Neural-network predictions for materials that may not exist (not first-principles results)

At the ML-r²SCAN level, the (101) surface plane of Fe2MoO6 (P42/mnm) (from the bulk band edges) shows an ionization potential (IP) of 7.03 eV.
According to ML-r²SCAN, the (100) surface plane of ordered In0.0625Ga0.5Al0.4375As0.5P0.5 (P1) (from the bulk band edges) has an ionization potential (IP) of 5.49 eV.